Machine-learning estimates, not calculations

{"formula": "orthorhombic NiGe (001) grown on Ruddlesden-Popper Ba2ZrS4 (001)", "xc": "ML-r2SCAN+rVV10", "remark": "this method failed a lab check: work of separation", "work of separation [J/m²]": 0.8}
{"formula": "monoclinic ScAl3N4 (010) [wurtzite (11-20)] grown on pyroxene-type BiGaO3 (010)", "xc": "ML-r2SCAN+rVV10", "work of separation [J/m²]": 1.2}
{"formula": "tetragonal Nb3Si2 (100) grown on monoclinic Nb2Se3 (10-1)", "xc": "ML-r2SCAN+rVV10", "work of separation [J/m²]": 2}
{"formula": "interface between AgMg (110) and LaOBr (001) (matlockite type)", "xc": "ML-r2SCAN+rVV10", "remark": "this method failed a lab check: a work of adhesion's change between two substrates", "work of separation [J/m²]": 0.2}
{"formula": "I41md TaP(103) on P21/m TaS3(10-1)", "xc": "ML-r2SCAN+rVV10", "work of separation [J/m²]": 0.5}
{"formula": "Pm-3m CsPbBr3(110) on P63/mmc InGaO3(0001)", "xc": "ML-r2SCAN+rVV10", "work of separation [J/m²]": 0.6}
{"formula": "Pt(111) on CaTiO3(100) (orthorhombic perovskite structure)", "xc": "ML-r2SCAN+rVV10", "remark": "this method failed a lab check: a work of adhesion's change between two substrates", "work of separation [J/m²]": 1.1}
{"formula": "C2 Ni5Ge3(100) on P213 PdGa(111)", "xc": "ML-r2SCAN+rVV10", "work of separation [J/m²]": 3}
{"formula": "cubic TiRu (100) grown on cubic GaAs (110)", "xc": "ML-r2SCAN+rVV10", "remark": "this method failed a lab check: work of separation", "work of separation [J/m²]": 2.9}
{"formula": "cubic CoSi2 (110) grown on tetragonal NiF2 (110)", "xc": "ML-r2SCAN+rVV10", "remark": "this method failed a lab check: work of separation", "work of separation [J/m²]": 1.1}
{"formula": "P212121 KAs(001) on F-43m CdTe(110)", "xc": "ML-r2SCAN+rVV10", "work of separation [J/m²]": 0.5}
{"formula": "cubic Sc3InN (100) grown on tetragonal CuAlS2 (110)", "xc": "ML-r2SCAN+rVV10", "remark": "this method failed a lab check: work of separation", "work of separation [J/m²]": 1.7}
{"formula": "Fm-3m VN(100) on P4/mmm PdHg(101)", "xc": "ML-r2SCAN+rVV10", "work of separation [J/m²]": 1.5}
{"formula": "cubic BaO (100) grown on rhombohedral NaScO2 (10-14)", "xc": "ML-r2SCAN+rVV10", "work of separation [J/m²]": 0.6}
{"formula": "interface between Pd (001) and Nb-terminated NbB2 (0001) (aluminium diboride type)", "xc": "ML-r2SCAN+rVV10", "remark": "this method has passed no lab check, and failed one on pairs that react", "work of separation [J/m²]": 5.8}
{"formula": "Pmmn Cu3Sn(001) on R-3m GeSb2Te4(0001)", "xc": "ML-r2SCAN+rVV10", "remark": "this method failed a lab check: work of separation", "work of separation [J/m²]": 0.5}
{"formula": "Fm-3m CaO(100) on I-43d Bi4Ge3O12(100)", "xc": "ML-r2SCAN+rVV10", "work of separation [J/m²]": 0.7}
{"formula": "tetragonal Ta3B2 (110) grown on cubic CaO (100)", "xc": "ML-r2SCAN+rVV10", "remark": "this method failed a lab check: work of separation", "work of separation [J/m²]": 1.5}
{"formula": "interface between CoAl (110) and LaInO3 (010) (orthorhombic perovskite type)", "xc": "ML-r2SCAN+rVV10", "remark": "this method failed a lab check: a work of adhesion's change between two substrates", "work of separation [J/m²]": 2.4}
{"formula": "Pm-3m SmRh(100) on P4/mmm TaRu(101)", "xc": "ML-r2SCAN+rVV10", "work of separation [J/m²]": 4.3}
{"formula": "Fm-3m TiN(100) on Pm-3m Ca3SnO(100)", "xc": "ML-r2SCAN+rVV10", "remark": "this method failed a lab check: work of separation", "work of separation [J/m²]": 0.7}
{"formula": "tetragonal TaMoN (001) grown on L12 NbRh3 (111)", "xc": "ML-r2SCAN+rVV10", "work of separation [J/m²]": 2.7}
{"formula": "CrB-type TaB (010) grown on AuCu3-type TmIn3 (111)", "xc": "ML-r2SCAN+rVV10", "work of separation [J/m²]": 3.5}
{"formula": "cubic CoSi (111) grown on MoSi2-type OsAl2 (001)", "xc": "ML-r2SCAN+rVV10", "remark": "this method failed a lab check: work of separation", "work of separation [J/m²]": 4}